Estimates, from a fitted model

# ML-estimated Debye temperature θ_D [kelvins]; ML-estimated bulk modulus [GPa]; ML-estimated enthalpy of formation from the elements [eV per atom]
Sr4LaTaSi2O12: 432 106 -3.4
CeSi3AgSn4: 244 71 -0.26
BaMg2Se2 (barium magnesium selenide): 245 41.0 -1.5
K3SrCo2AsP2: 235 31.1 -0.63
PtSb2Sr: 219 73 -0.8
Sc-Sr-Os-Au compound Sc2SrOsAu6 (Fm-3m): 194 119 -0.54
Nd3ZrSb5 (neodymium zirconium antimonide): 238 71 -1.1
Ir0.58Pd0.144Rh0.216Se2 (iridium palladium rhodium selenide): 228 106 -0.41